Machine-learning estimates, not calculations

- ferroelectric orthorhombic HfO2, Ti_Hf–Ni_i pair: estimated HSE binding energy (positive if they attract) (between neutral defects) 0.6 eV
- 4H-SiC, Pd_C–S_C pair: surrogate HSE binding energy (positive if they attract) (between neutral defects) 2.42 eV
- monoclinic ZrO2 [P2_1/c], La_Zr–W_Zr pair: estimated HSE binding energy (positive if they attract) (La_Zr(-1) + W_Zr(+1) → La_Zr–W_Zr(0)) 0.42 eV